Ba2Ir2In (C2/c)
functional: ML-DFT-r2SCAN
mean interband ε2 from 800 to 2500 nm: 20.6

Sm3Sc21B32Rh8 (No. 74)
functional: ML-DFT-r2SCAN
mean interband ε2 from 800 to 2500 nm: 28.2

YNi2Te3 (yttrium nickel telluride) (No. 11)
functional: ML-DFT-r2SCAN
mean interband ε2 from 800 to 2500 nm: 19.0

YScMgIr intermetallic (No. 99)
functional: ML-DFT-r2SCAN
mean interband ε2 from 800 to 2500 nm: 34.3

Ba5Y5AlZn8Bi (No. 160)
functional: ML-DFT-r2SCAN
mean interband ε2 from 800 to 2500 nm: 30.1

MnTiPtZn intermetallic (No. 216)
functional: ML-DFT-r2SCAN
mean interband ε2 from 800 to 2500 nm: 33.5

Sr3Rh2P (strontium rhodium phosphide) (No. 167)
functional: ML-DFT-r2SCAN
mean interband ε2 from 800 to 2500 nm: 9.0

Sr5Li6Mg5In2Ge10 (No. 194)
functional: ML-DFT-r2SCAN
mean interband ε2 from 800 to 2500 nm: 9.8

CuAlTiTe3 (copper aluminum titanium telluride) (No. 11)
functional: ML-r2SCAN+rVV10
mean interband ε2 from 800 to 2500 nm: 11.9

Tb2Al2Ge2C (No. 139)
functional: ML-DFT-r2SCAN
mean interband ε2 from 800 to 2500 nm: 21.5

MoMnC (molybdenum manganese carbide) (No. 43)
functional: ML-DFT-r2SCAN
mean interband ε2 from 800 to 2500 nm: 43.8

Sc2MgRh3 intermetallic (No. 65)
functional: ML-DFT-r2SCAN
mean interband ε2 from 800 to 2500 nm: 36.3

Ti2Tm2SiAl (P-6m2)
functional: ML-DFT-r2SCAN
mean interband ε2 from 800 to 2500 nm: 31.7

YRh6Ge4 (yttrium rhodium germanide) (No. 187)
functional: ML-DFT-r2SCAN
mean interband ε2 from 800 to 2500 nm: 34.4

ScCuGe2 (scandium copper germanide) (No. 63)
functional: ML-DFT-r2SCAN
mean interband ε2 from 800 to 2500 nm: 46.6

Y3Pd5 intermetallic (No. 63)
functional: ML-DFT-r2SCAN
mean interband ε2 from 800 to 2500 nm: 36.4

Pd8GaAl2 intermetallic (No. 12)
functional: ML-DFT-r2SCAN
mean interband ε2 from 800 to 2500 nm: 34.8

Au5Al intermetallic (No. 140)
functional: ML-DFT-r2SCAN
mean interband ε2 from 800 to 2500 nm: 49.2

TiMn2As (titanium manganese arsenide) (No. 225)
functional: ML-DFT-r2SCAN
mean interband ε2 from 800 to 2500 nm: 29.0

HfScCu2Fe4 (P4mm)
functional: ML-DFT-r2SCAN
mean interband ε2 from 800 to 2500 nm: 37.3

Ti3Nb6FeMo18Ru20 (No. 156)
functional: ML-DFT-r2SCAN
mean interband ε2 from 800 to 2500 nm: 59.8

Ca2RhPt3 intermetallic (No. 166)
functional: ML-DFT-r2SCAN
mean interband ε2 from 800 to 2500 nm: 47.4

Cu10IrPd12O40 (copper iridium palladium oxide) (No. 74)
functional: ML-DFT-r2SCAN
mean interband ε2 from 800 to 2500 nm: 9.1

Y3Fe7Si9 (yttrium iron silicide) (No. 12)
functional: ML-DFT-r2SCAN
mean interband ε2 from 800 to 2500 nm: 31.4